# Properties predicted by machine learning for known or invented materials

[an ML model of the study of adsorption in HSE06+D4 (starting from r2SCAN's structures)] Ga1 Te4 Y5 (space group No. 87), (100)-oriented surface: HSE06+D4 adsorption energy of hydrogen = -0.32 eV
[ML-BEEF-vdW, on RPBE's structures] Mn3Ga (space group P63/mmc), (10-10) surface: ΔE_OH* (BEEF-vdW) = -0.56 eV
[ML-r2SCAN] Ca1 La1 Si2 (space group No. 63), (111)-oriented surface: nitrogen adsorption energy calculated with the r²SCAN functional = -1.30 eV
[ML-r2SCAN] Ni7 Y1 (space group No. 225), (211)-oriented surface: r²SCAN adsorption energy of H2O = -0.86 eV
[ML-r2SCAN] Ir4 Pa1 Zn1 (space group No. 216), (110)-oriented surface: hydrogen adsorption energy calculated with the r²SCAN functional = -0.80 eV
[an ML model of the study of adsorption in HSE06 (starting from r2SCAN's structures)] Cu1 Hg2 In2 S9 Sr2 Y1 (space group No. 121), (102)-oriented surface: E_ads(H) from HSE06 = -0.26 eV
[an ML model of the study of adsorption in HSE06+D4 (starting from r2SCAN's structures)] Ti4Nb2C5 (space group C2/m), (131) surface: HSE06+D4 adsorption energy of hydrogen = -1.13 eV
[ML-RPBE] B1 N1 Pr1 Ru2 (space group No. 63), (112)-oriented surface: Ead of H using RPBE = -0.79 eV
[ML-RPBE] Au2 C2 Mg1 (space group No. 60), (100)-oriented surface: Ead of C using RPBE = 4.21 eV
[ML-r2SCAN] C2 Ge1 Ta3 (space group No. 194), (11-22)-oriented surface: hydrogen adsorption energy calculated with the r²SCAN functional = -0.59 eV
[ML-r2SCAN] Ta3Mo2Pd (space group P4/mmm), (112) surface: r²SCAN adsorption energy of CH3 = -0.32 eV
[an ML model of the study of adsorption in HSE06 (starting from r2SCAN's structures)] Au1 Ba4 Zn1 (space group No. 123), (212)-oriented surface: E_ads(H) from HSE06 = -0.57 eV
[an ML model of the study of adsorption in HSE06 (starting from r2SCAN's structures)] C1 Ir1 Ti3 (space group No. 63), (130)-oriented surface: E_ads(H) from HSE06 = -1.19 eV
[ML-BEEF-vdW, on RPBE's structures] Cr7 Ge1 (space group No. 200), (100)-oriented surface: H adsorption energy (BEEF-vdW) = -0.76 eV
[an ML model of the study of adsorption in HSE06 (starting from r2SCAN's structures)] MgZrGa (space group I4/mmm), (001) surface: E_ads(H) from HSE06 = -0.08 eV
[ML-r2SCAN] C2H8N4O4Se (space group No. 2), (1-11)-oriented surface: r²SCAN adsorption energy of CO = -0.26 eV
[ML-RPBE] Au3 Co4 Fe1 (space group No. 74), (010)-oriented surface: Ead of O using RPBE = 1.62 eV
[ML-RPBE] B3 Cd1 Ta4 (space group No. 38), (100)-oriented surface: Ead of N using RPBE = -1.77 eV
[ML-r2SCAN] Ir3 Sc1 (space group No. 47), (121)-oriented surface: oxygen adsorption energy calculated with the r²SCAN functional = -0.98 eV
[ML-RPBE] Rh20Zn3B6 (space group Fm-3m), (111) surface: *HCOO adsorption energy ΔE from RPBE = -0.92 eV
[an ML model of the study of adsorption in HSE06+D4 (starting from r2SCAN's structures)] K3Au5S (space group Imma), (101) surface: E_ads of CH3 (HSE06+D4) = 0.45 eV
[ML-r2SCAN] In3 N2 Sr2 (space group No. 59), (001)-oriented surface: r²SCAN adsorption energy of CO = -0.78 eV
[ML-RPBE] Ni2 Pd3 (space group No. 11), (10-1)-oriented surface: Ead of N using RPBE = 0.32 eV
[ML-RPBE] Au1 Bi2 Y1 (space group No. 129), (001)-oriented surface: Ead of H using RPBE = 0.29 eV